# ML estimates for materials that may not exist (not calculations)

compound; symmetry; method; Poisson ratio (ν)
Y2ZnGa5; I4mm; ML-DFT-r2SCAN; 0.24
Sn3P4; P-43m; ML-DFT-r2SCAN; 0.24
C3HF6KO4S2; C2/c, No. 15; ML-r²SCAN+rVV10; 0.30
RbZnF3; Pm-3m, No. 221; ML-DFT-r2SCAN; 0.29
ZrInCo2Ir2Al2; P-4m2, No. 115; ML-DFT-r2SCAN; 0.31
Ba2MgGa3; Fmmm, No. 69; ML-DFT-r2SCAN; 0.23
LaAuNiAs2; P4/nmm; ML-DFT-r2SCAN; 0.33
Sr5Ca2Ga; Pbam, No. 55; ML-DFT-r2SCAN; 0.26
KGe2O2N5; P-1, No. 2; ML-DFT-r2SCAN; 0.25
Ba2Pb4Sb3F2; I4/mmm, No. 139; ML-r²SCAN+rVV10; 0.33
ordered Ba0.75Ca0.25; P4/mmm, No. 123; ML-DFT-r2SCAN; 0.25
NiTh4S3; I4/mmm, No. 139; ML-r²SCAN+rVV10; 0.31